Estimates for ideal, clean interfaces

According to ML-r2SCAN+rVV10, Nb(110) deposited on C-terminated ζ-Fe2N-type W2C(110) (remark: this method has passed no lab check, and failed one on pairs that react) has a separation work of 4.54 J m⁻².
At the ML-r2SCAN+rVV10 level, Pm-3m NbRh3(100) on Pm-3n V3Sn(100) shows an ideal work of separation (W_sep) of 4.81 J m⁻².
According to ML-r2SCAN+rVV10, Cu3Au(111) deposited on B-terminated aluminium diboride-type ScB2(11−21) (remark: this method has passed no lab check, and failed one on pairs that react) has a separation work of 3.31 J m⁻².
According to ML-r2SCAN+rVV10, LuS(100) [Fm-3m] on BN(110) [F-43m] (remark: this method failed a lab check: work of separation) has an ideal work of separation (W_sep) of 1.62 J m⁻².
At the ML-r2SCAN+rVV10 level, Bi2Al4O9(100) [Pbam] on ZnGa2O4(110) [Fd-3m] shows an ideal work of separation (W_sep) of 1.24 J m⁻².
According to ML-r2SCAN+rVV10, R-3m KDyS2(10-11) on Pnma Ca2Sn(001) has an ideal work of separation (W_sep) of 0.92 J m⁻².
According to ML-r2SCAN+rVV10, MgCl2(0001) [P-3m1] on V2MoO8(010) [Cmm2] has an ideal work of separation (W_sep) of 0.18 J m⁻².
According to ML-r2SCAN+rVV10, Cr(100) [Im-3m] on YSi2(11-20) [P6/mmm] has an ideal work of separation (W_sep) of 2.39 J m⁻².
According to ML-r2SCAN+rVV10, CaTi2O4(001) [Cmcm] on Hf3AlN(001) [Cmcm] has an ideal work of separation (W_sep) of 2.5 J m⁻².
At the ML-r2SCAN+rVV10 level, W2C(010) [Pbcn] on MgH2(110) [P4_2/mnm] (remark: this method failed a lab check: work of separation) shows an ideal work of separation (W_sep) of 2.55 J m⁻².
According to ML-r2SCAN+rVV10, Cu3Sn(001) [Pmmn] on SrZn2As2(10-11) [P-3m1] (remark: this method failed a lab check: work of separation) has an ideal work of separation (W_sep) of 0.85 J m⁻².
According to ML-r2SCAN+rVV10, CaPtF6(01-12) [R-3] on PbTe(110) [Fm-3m] has an ideal work of separation (W_sep) of 0.52 J m⁻².
According to ML-r2SCAN+rVV10, Ga2O3(100) [C2/m] on MgBe2N2(10-11) [P-3m1] has an ideal work of separation (W_sep) of 1.59 J m⁻².
According to ML-r2SCAN+rVV10, Cu3Sn(021) [Pmmn] on Zr5Al3C(10-10) [P6_3/mcm] has an ideal work of separation (W_sep) of 2.75 J m⁻².
At the ML-r2SCAN+rVV10 level, Cs(100) [Im-3m] on TmNiSb(110) [F-43m] (remark: this method failed a lab check: work of separation) shows an ideal work of separation (W_sep) of 0.8 J m⁻².
At the ML-r2SCAN+rVV10 level, CuAu(101) on Nb2C(01−12) (anti-CdI2 structure) (remark: this method has passed no lab check, and failed one on pairs that react) shows a separation work of 3.07 J m⁻².
According to ML-r2SCAN+rVV10, FeB(210) [Pnma] on HoHg(110) [Pm-3m] has an ideal work of separation (W_sep) of 2.67 J m⁻².
According to ML-r2SCAN+rVV10, Ba(110) deposited on Ti-terminated 312 MAX-type Ti3AlC2(0001) (remark: this method has passed no lab check, and failed one on pairs that react) has a separation work of 1.71 J m⁻².
According to ML-r2SCAN+rVV10, SrCaGe(001) [Pnma] on FeP2(001) [Pnnm] has an ideal work of separation (W_sep) of 1.91 J m⁻².
At the ML-r2SCAN+rVV10 level, TiTe2(0001) [P-3m1] on ZrNi3(10-11) [P6_3/mmc] shows an ideal work of separation (W_sep) of 1.86 J m⁻².
At the ML-r2SCAN+rVV10 level, Au(111) deposited on ruthenium diboride-type RuB2(210) (remark: this method has passed no lab check, and failed one on pairs that react) shows a separation work of 2.74 J m⁻².
According to ML-r2SCAN+rVV10, V2GaC(0001) [P6_3/mmc] on Y2BiO2(103) [I4/mmm] has an ideal work of separation (W_sep) of 2.55 J m⁻².
According to ML-r2SCAN+rVV10, Rb2TeCl6(110) [Fm-3m] on CuAlS2(110) [I-42d] has an ideal work of separation (W_sep) of 0.44 J m⁻².
According to ML-r2SCAN+rVV10, C2/c Bi2Se3O10(100) on Pbam Bi2Al4O9(001) has an ideal work of separation (W_sep) of 0.45 J m⁻².
According to ML-r2SCAN+rVV10, TiN(100) [Fm-3m] on CuAu3(100) [Pm-3m] has an ideal work of separation (W_sep) of 1.7 J m⁻².
At the ML-r2SCAN+rVV10 level, ThTe(100) [Pm-3m] on RuSi(100) [P2_13] (remark: this method failed a lab check: work of separation) shows an ideal work of separation (W_sep) of 4.26 J m⁻².
At the ML-r2SCAN+rVV10 level, Pt(111) [Fm-3m] on CoGa(110) [Pm-3m] shows an ideal work of separation (W_sep) of 3.95 J m⁻².
At the ML-r2SCAN+rVV10 level, RuAl(100) [Pm-3m] on NaI(110) [Fm-3m] (remark: this method failed a lab check: work of separation) shows an ideal work of separation (W_sep) of 1.09 J m⁻².
At the ML-r2SCAN+rVV10 level, TaSi2(10-11) [P6_422] on RbErS2(0001) [R-3m] (remark: this method failed a lab check: work of separation) shows an ideal work of separation (W_sep) of 0.38 J m⁻².
According to ML-r2SCAN+rVV10, Li2AgSb(100) [F-43m] on HgCdTe2(001) [P-4m2] [zincblende (100)] has an ideal work of separation (W_sep) of 0.99 J m⁻².
According to ML-r2SCAN+rVV10, Ti3O(10-10) [P-31c] on Nb(110) [Im-3m] has an ideal work of separation (W_sep) of 3.7 J m⁻².
According to ML-r2SCAN+rVV10, YSi2(001) [I4_1/amd] on CaZn2P2(10-11) [P-3m1] (remark: this method failed a lab check: work of separation) has an ideal work of separation (W_sep) of 0.93 J m⁻².